At the ML-r²SCAN level, the (211) surface of In2Sn2O7 (space group Fd-3m) shows a surface energy of 1.6 J/m^2.
According to ML-r²SCAN, a neutral Ru vacancy defect (Vac_{Ru}) in RuO2 (ruthenium oxide) (space group Pa-3, cubic) (at the Ru-rich extreme) has a ΔEf of 4.2 eV.